film of Ag₂F(10-10) [P-3m1] on CuGaTe₂(103) [I-42d]
functional: ML-r²SCAN+rVV10 with HSE06 band edges
remark: this method failed a lab check
n-type Schottky barrier: 1.0 eV

beryllium carbonate(01-12) surface (space group P3₁21, #152)
functional: ML-r²SCAN+U
surface energy per unit area: 0.6 J/m2

crystalline Zr₃TaC₄/a-ZrO₂, interfacial oxygen 2 nm⁻²
functional: ML-DFT-r2SCAN
remark: a learned potential made the glass; this method failed a lab check
EWF: 3.6 eV

ZnGe3P14Pd (space group R3m)
functional: ML-DFT-r2SCAN
bulk modulus B0: 73 GPa